Estimates, from a fitted model

Columns: ML-estimated modulus of elasticity [GPa]; ML-estimated Debye temperature [kelvin]; ML-estimated room-temperature thermal conductivity [W m⁻¹ K⁻¹]; ML-estimated formation enthalpy [eV atom⁻¹]
BaSm₂Al₂S₇ is 73 292 0.8 -2.0
Ce₆Mn₂₃ is 110 283 3.9 -0.15
KLuS₂O₈ is 57 332 2.4 -2.4
HfNiSb is 160 284 11 -0.67
Ti₂TeC is 210 474 21 -0.9
Ta₀.₉₅Nb₀.₀₅N₀.₈₇ is 480 455 30 -1.2
Ti₀.₁Zr₀.₉B₂ is 515 942 100 -1.1
GaO₇SmSrZn₃ is 130 396 3.4 -2.5
V₂NiC (#194) is 260 544 26 -0.40
LiMg2O4 is 150 666 5.3 -2.2
MoC is 546 756 130 -0.19
Zr₁.₇₉Ni₂Sn₁.₂₁ is 180 357 12 -0.66
ScF₂ is 110 476 7.9 -3.7
Yb₂Lu₂Si₆Er₂S₂₁ is 68 282 1.5 -1.5
Ta0.4Nb0.6 is 120 256 45 -0.05
Mo2TlC is 190 317 23 0.03
MoSbO₄ is 77 317 2.9 -1.8
Al₀.₈₈₆Fe₀.₉₅Si₀.₁₅₇₄Sn₀.₀₀₆₆ is 240 565 4.1 -0.34
Ti₂V₃C₄O is 390 778 21 -1.1
TiRh₀.₃₈₈Pt₀.₅₈₂ is 140 275 11 -0.8
AlBCl is 67 397 12 -0.8
AlCrIr (#216) is 260 410 17 -0.55
ordered HfSn₀.₅Ge₀.₅ is 150 263 12 -0.64
ZnTiSb2Pd2 is 100 260 2.8 -0.60
Ca3Zr2C3O2 is 180 495 4.4 -1.7
Si2P2O is 79 448 11 -1.0
HfP₂O₇ is 140 485 6.8 -3.0
Ba₃V₂CuO₉ is 90 336 1.8 -2.8
S₁.₄Co₁.₆ is 160 450 10 -0.51
TiZr4SO4 is 240 470 5.6 -2.7
Ge₀.₇Sn₀.₃S₂ is 33 224 2.7 -0.46